Estimated by a model fitted to DFT

Task: estimate the surrogate r²SCAN+rVV10 result for Fm-3m Th(111) on Pbcn Mo2C(101).
Answer: work of separation 3.91 J/m²

Q: What does surrogate r²SCAN+rVV10 give for tetragonal Nb4O5(100) with a rhombohedral perovskite LaCuO3(10-14) overlayer?
A: The work of separation is 4.87 J/m².